Surrogate-model predictions

[estimated r²SCAN+rVV10] LuIr₂(111) covered by Bi(011̄5): separation work = 1.99 J/m2
[estimated r²SCAN+rVV10] MgAl₂O₄(001)–Cd(0001) interface (remark: this method failed a lab check: a work of adhesion's change between two substrates): ideal work of separation (W_sep) = 0.44 J/m2
[estimated r²SCAN+rVV10] Y₂C₃(100) covered by Nb₃Au(100): separation work = 2.69 J/m2
[estimated r²SCAN+rVV10] BaZnOS(010) covered by NbP(001) (remark: this method failed a lab check: work of separation): separation work = 1.42 J/m2
[estimated r²SCAN+rVV10] K₂Te(110) covered by Pt(110) (remark: this method failed a lab check: work of separation): separation work = 1.5 J/m2
[estimated r²SCAN+rVV10] R-3m PdCoO2(0001) on Pbcm TlF(100) (remark: this method failed a lab check: work of separation): separation work = 1.55 J/m2
[estimated r²SCAN+rVV10] Sr₃As₄(010) covered by TiC(100) (remark: this method failed a lab check: work of separation): separation work = 0.84 J/m2
[estimated r²SCAN+rVV10] CsCl(100) covered by GaAs(110): separation work = 0.52 J/m2